Estimates, from a fitted model

compound | ML-estimated Young's modulus E [gigapascals]
O$_{0.37}$Hf$_{0.63}$N is 300
Rh$_{5}$Si$_{3}$ is 220
SmMg10Fe2 intermetallic is 74
CrNiGe (No. 62) is 150
Ga$_{2}$Sb$_{3}$In (No. 9) is 70
Gd6O23ReSi6 is 170
Sr$_{9}$Nb$_{2}$N$_{12}$ (No. 2) is 100
Ga$_{5}$PdSc is 110